{"formula": "PbF2(111)–Nb(110) interface", "xc": "ML-r2SCAN+rVV10 with HSE06 band edges", "electron barrier [eV]": 2.18}
{"formula": "Sn(100) on ZrO2-ended BaZrO3(001) (cubic perovskite structure)", "xc": "ML-r2SCAN+rVV10 with HSE06 band edges", "electron barrier [eV]": 1.46}